Estimated by a model fitted to DFT

1. zincblende GaAs (F$\bar{4}$3m), Mg-Ga pair (Mg$_{\mathrm{Ga}}$–Ga$_{\mathrm{As}}$): surrogate HSE06 (remark: shallow levels aren't counted) transition level above valence band (0/-1) 0.54 eV
2. cubic BN, Mg-Ge pair (Mg$_{\mathrm{B}}$–Ge$_{\mathrm{B}}$): surrogate HSE06 (remark: shallow levels aren't counted) transition level above valence band (+1/0) 0.28 eV
3. fluorite CaF$_2$, Si-Sc pair (Si$_{\mathrm{F}}$–Sc$_{\mathrm{Ca}}$): ML-predicted HSE06 (remark: shallow levels aren't counted) transition level above valence band (-1/-2) 9.06 eV
4. C (Fd-3m), As on C's site next to interstitial Cu: ML-estimated HSE06 (remark: shallow levels aren't counted) transition level above valence band (+1/0) 2.68 eV
5. wurtzite GaN (P63mc), La on Ga's site next to a vacancy of N: estimated HSE06 (remark: shallow levels aren't counted) transition level above valence band (0/-1) 3.11 eV
6. 2H-AlN, N-Nb pair (N$_{\mathrm{i}}$–Nb$_{\mathrm{Al}}$): ML-predicted HSE06 (remark: shallow levels aren't counted) transition level above valence band (-1/-2) 4.96 eV
7. C-type Y$_2$O$_3$, In-Cl pair (In$_{\mathrm{Y}}$–Cl$_{\mathrm{O}}$): ML-estimated HSE06 (remark: shallow levels aren't counted) transition level above valence band (-1/-2) 5.58 eV
8. monoclinic HfO2 (P21/c), Ta on Hf's site next to W on Hf's site: ML-predicted HSE06 (remark: shallow levels aren't counted) transition level above valence band (+1/0) 4.5 eV